Machine-learning estimates, not calculations

ML-predicted hybrid DFT (HSE06) gives Cr at an interstitial site next to Co at an interstitial site (Crᵢ–Coᵢ) in bixbyite In₂O₃ (No. 206) an E_bind for (Coᵢ-Crᵢ) (q = +3) from Coᵢ (q = +1) + Crᵢ (q = +2) (> 0 is attractive) of -0.45 eV.

surrogate hybrid DFT (HSE06) gives Li at an interstitial site next to Be on the Zn site (Liᵢ–Be_{Zn}) in zinc blende ZnS an E_bind for (Be_{Zn}-Liᵢ) (q = +1) from Be_{Zn} (q = 0) + Liᵢ (q = +1) (> 0 is attractive) of 0.2 eV.

surrogate hybrid DFT (HSE06) predicts that Re on the Si site next to P on the Si site (Re_{Si}–P_{Si}) in alpha-quartz SiO₂ has an E_bind for (P_{Si}-Re_{Si}) (q = 0) from P_{Si} (q = +1) + Re_{Si} (q = -1) (> 0 is attractive) of 1.99 eV.

ML-hybrid DFT (HSE06) gives Na at an interstitial site next to Al on the B site (Naᵢ–Al_{B}) in cubic BN an E_bind for (Al_{B}-Naᵢ) (q = -1) from Al_{B} (q = 0) + Naᵢ (q = 0) + e⁻ (> 0 is attractive) of 0.35 eV.

ML-hybrid DFT (HSE06) gives Si on the O site next to Ge on the Al site (Si_{O}–Ge_{Al}) in corundum (Al₂O₃) an E_bind for (Ge_{Al}-Si_{O}) (q = +3) from Ge_{Al} (q = +1) + Si_{O} (q = +2) (> 0 is attractive) of 0.46 eV.

ML-estimated hybrid DFT (HSE06) gives Mg on Ga's site next to interstitial Ga in beta-Ga2O3 (C2/m) an E_bind for Fermi level in the middle of the gap (> 0 is attractive) of 2 eV.

surrogate hybrid DFT (HSE06) gives Y on the Ce site next to Ga on the O site (Y_{Ce}–Ga_{O}) in ceria (CeO₂) (No. 225) an E_bind for (Ga_{O}-Y_{Ce}) (q = 0) from Ga_{O} (q = +1) + Y_{Ce} (q = -1) (> 0 is attractive) of 0.85 eV.

estimated hybrid DFT (HSE06) predicts that Ta on the Si site next to Mo on the Si site (Ta_{Si}–Mo_{Si}) in sinoite (Si₂N₂O) has an E_bind for (Mo_{Si}-Ta_{Si}) (q = +1) from Mo_{Si} (q = 0) + Ta_{Si} (q = +1) (> 0 is attractive) of 0.47 eV.

ML-hybrid DFT (HSE06) predicts that C on the Si site next to As on the C site (C_{Si}–As_{C}) in 4H-SiC has an E_bind for (As_{C}-C_{Si}) (q = +1) from As_{C} (q = +1) + C_{Si} (q = 0) (> 0 is attractive) of 1.23 eV.

surrogate hybrid DFT (HSE06) predicts that Sn on the Zr site next to F on the O site (Sn_{Zr}–F_{O}) in monoclinic ZrO₂ has an E_bind for Fermi level at the host's own trapped hole's level (> 0 is attractive) of -0.07 eV.

ML-estimated hybrid DFT (HSE06) predicts that Sb on the Cu site next to P on the Cu site (Sb_{Cu}–P_{Cu}) in cuprite (Cu₂O) has an E_bind for Fermi level at the conduction band minimum (> 0 is attractive) of 0.51 eV.

estimated hybrid DFT (HSE06) predicts that Li at an interstitial site next to N on the O site (Liᵢ–N_{O}) in ferroelectric orthorhombic HfO₂ has an E_bind for neutral pair from neutral constituents (> 0 is attractive) of 4.04 eV.